# Learned estimates of DFT results for possibly hypothetical materials

LaAu2GaSn (P4/nmm) by ML-r2SCAN → formation energy per atom -0.73 eV per atom